ML estimates for known or invented materials.

compound  symmetry  system  theory  remark  result
La2 Sc1 Te1  P4/mmm, No. 123  -  ML-r²SCAN+rVV10  -  states at the Fermi level 0.87 per eV per atom
B7 Ho3 N1  Cmcm, No. 63  -  ML-r²SCAN  -  transverse sound speed 4.31 km/s
C2 Ce1 Zr1  R-3m, No. 166  neutral C vacancy  ML-r²SCAN  -  change of the net moment by a vacancy 0.349 μB
Sc2Al2NbAu2Zn  P-4m2  -  ML-r²SCAN  -  lowest plasma frequency 2.83 eV
Al1 O6 Sr2 W1  P-1, No. 2  -  ML-r²SCAN+U  -  estimated gap slope with log volume 1.41 eV
Y3Au3Bi4  I-43d  Mn on Y's site, in the growth that favours it most  ML-r²SCAN+rVV10 with HSE06 band edges  further charges may be stable  formation energy with Fermi level at valence band top (charge 0) 1.63 eV
tetragonal Ca4As2O(001)/rhombohedral UO2F2(0001) interface  -  -  ML-r²SCAN+rVV10 with HSE06 band edges  -  conduction offset (film less substrate) 1.01 eV
K2CaNb5GdCl18  P1  -  ML-HSE06  -  estimated band gap with spin-orbit coupling 1.90 eV
Ga7 Pd3  Im-3m, No. 229  -  ML-r²SCAN  -  longitudinal sound speed 4.64 km/s
Mo1 O2 Sr1  P4/mmm, No. 123  -  ML-r²SCAN+U  -  electron mass (along c) 1.62 m_e
Cu8 La3 Sc1 Zn16  I4/mmm, No. 139  -  ML-r²SCAN  -  least unscreened plasma energy over polarisations 2.90 eV
P4 Sr3  Fdd2, No. 43  N-on-P substitution  ML-r²SCAN+rVV10 with HSE06 band edges  further charges may be stable  transition level below conduction band (+1/0) 1.10 eV